{"formula": "amorphous Ta58Mo28La8Hf6 oxide", "xc": "ML-r²SCAN", "remark": "a learned potential made the glass", "static dielectric constant": 17}
{"formula": "Hg3Ga2S6", "sg": "P21", "xc": "ML-r²SCAN", "total (electronic + ionic) dielectric constant": 15}